Estimates, from a fitted model

Columns: ML-estimated lattice constant [Å]; ML-estimated bulk modulus [gigapascals]; ML-estimated enthalpy of formation from the elements [eV/atom]; ML-estimated linear thermal expansivity [10⁻⁶/K]; ML-estimated average volume per atom [Å³]
CdCoSm4 (space group F-43m, no. 216), 14.2, 51, -0.23, 14.0, 27.2
CdCo5P (space group P4/mmm, no. 123), 3.92, 160, -0.14, 12.9, 12.25
Fe0.3892Cr0.5838Te (space group Fm-3m), 5.96, 40, -0.26, 14.1, 22.1
Pt2AlLi (space group P-3m1, no. 164), 4.48, 180, -0.91, 12.6, 13.34
ZnLa2SrS5 (space group I4/mcm, no. 140), 8.0, 64, -2.15, 15.8, 23.1
Mn4Te3O (space group P4/nmm, no. 129), 4.63, 35, -0.80, 11.7, 24.0
Rh2YP2 (space group I4/mmm, no. 139), 3.96, 160, -1.16, 11.6, 15.43
Pd5In2Ba (space group I4/mmm, no. 139), 6.01, 90, -0.61, 15.3, 19.15
Ta2CaSr3S9 (space group P-3m1, no. 164), 6.5, 56, -1.80, 14.2, 23.8
Sr0.96Ba0.04Ca2P2 (space group P-3m1, no. 164), 4.73, 41, -1.32, 14.4, 28.5
aluminium monoselenide (space group Fm-3m, no. 225), 5.18, 60, -0.81, 18.1, 20.5
Cu0.02Ag0.98I (space group F-43m, no. 216), 6.6, 25, -0.32, 17.5, 33.9
Ni0.3Si0.7 (space group Fm-3m, no. 225), 5.48, 150, -0.29, 11.1, 13.46
K3Li3Co2F12 (space group Ia-3d), 9.3, 45, -2.80, 23.1, 13.32
KCrTe2 (space group P63/mmc, no. 194), 4.10, 36, -0.74, 17.7, 28.7
In2NaSe3Br (space group Fd-3m, no. 227), 10.6, 27, -0.93, 20.8, 28.4
TiN6As4 (space group P-6m2, no. 187), 6.4, 77, -0.08, 10.8, 13.55
Li0.95Cs0.05Ni0.25Nd0.25Co0.5O2 (space group R-3m, no. 166), 3.62, 120, -2.04, 13.8, 9.73
Mo0.768Ti0.032B1.7C0.3 (space group P6/mmm, no. 191), 3.39, 270, -0.30, 6.5, 8.54
ZnGa0.41Al1.59O4 (space group Fd-3m, no. 227), 7.9, 200, -2.89, 7.0, 9.61
SiSmAu (space group P63mc, no. 186), 4.33, 100, -0.85, 12.5, 20.8
AlNd3F (space group Pm-3m, no. 221), 5.06, 63, -1.33, 13.8, 24.9
GdCo2As2 (space group I4/mmm, no. 139), 3.99, 90, -0.75, 14.3, 16.05
PIr (space group Pm-3m, no. 221), 3.89, 240, -0.57, 8.5, 14.14
lithium strontium germanate (space group I-42m, no. 121), 5.50, 90, -2.54, 13.8, 11.74
BiZn2 (space group Fd-3m, no. 227), 7.2, 50, 0.05, 18.0, 24.0
NbGe6Rh6 (space group P6/mmm, no. 191), 5.64, 180, -0.54, 10.6, 14.79
Fe4Al12Zr5Gd5Si6 (space group P4/mmm, no. 123), 5.25, 110, -0.66, 10.7, 17.84
rubidium hexabromoplatinate(IV) (space group Fm-3m, no. 225), 10.8, 14, -1.19, 42.5, 31.5
LaCsO2 (space group R-3m, no. 166), 3.67, 67, -2.86, 13.2, 21.2
GdRh2HGe (space group I4/mmm), 4.90, 130, -0.77, 10.8, 14.58
YPdBi0.95As0.05 (space group F-43m, no. 216), 6.7, 90, -1.04, 12.1, 24.1